Rough figures, taken from calculations and perturbed at random

[approximate HSE06] polar orthorhombic HfO2, Ti on the Hf sublattice as a nearest neighbour of a single Al atom replacing Hf: defect-pair binding energy for Al_Hf(0) + Ti_Hf(0) → Al_Hf–Ti_Hf(0) = 0.25 eV